Approximate values: calculated results with some random noise added.

The approximate r2SCAN meta-GGA data give the solute-vacancy binding energy (positive if they attract) for Cu migration by the vacancy mechanism in Al (Fm-3m, fcc, on Al's site, paired with a vacancy of Al) as about 0.0 eV.
Based on approximate r2SCAN meta-GGA, the solute-vacancy binding energy (positive if they attract) for diffusion of nickel-site molybdenum via nickel vacancies in Ni (Fm-3m, fcc) is estimated at 0.1 eV.
Approximate r2SCAN meta-GGA | diffusion of tantalum-site zirconium via tantalum vacancies in Ta (Im-3m, bcc) | solute-vacancy binding energy (positive if they attract) | 0.49 eV
In the case of Cu migration by the vacancy mechanism in Ni (Fm-3m, fcc, on Ni's site, paired with a vacancy of Ni), the solute-vacancy binding energy (positive if they attract) from approximate r2SCAN meta-GGA is about 0.0 eV.
Modelling diffusion of copper-site palladium via copper vacancies in Cu (Fm-3m, fcc) with approximate r2SCAN meta-GGA, one finds that the solute-vacancy binding energy (positive if they attract) is 0.0 eV.
For reference, the approximate r2SCAN meta-GGA solute-vacancy binding energy (positive if they attract) for Si migration by the vacancy mechanism in Au (Fm-3m, fcc, on Au's site, paired with a vacancy of Au) is 0.32 eV.
According to approximate r2SCAN meta-GGA, the solute-vacancy binding energy (positive if they attract) for diffusion of gold-site ruthenium via gold vacancies in Au (Fm-3m, fcc) equals about -0.02 eV.
For a system consisting of diffusion of niobium-site tantalum via niobium vacancies in Nb (Im-3m, bcc), the approximate r2SCAN meta-GGA solute-vacancy binding energy (positive if they attract) is -0.03 eV.
